{"compound": "Mg2Sc6V6Sn10C", "space_group": "Cmcm", "method": "ML-r2SCAN", "estimated band gap E_g [eV]": 0.00}
{"compound": "ZrBi2TeCO9", "space_group": "I4mm", "method": "ML-HSE06", "high-frequency dielectric constant": 4.69}
{"compound": "Hf2Co2Bi2Sb6IrRh", "space_group": "P-1", "method": "ML-r2SCAN", "heat of formation [eV atom⁻¹]": -0.35}
{"compound": "ordered Al1.5In3.5Ni", "space_group": "I4/mmm", "system": "neutral indium monovacancy, In-rich conditions", "method": "ML-r2SCAN", "E_form [eV]": 0.28}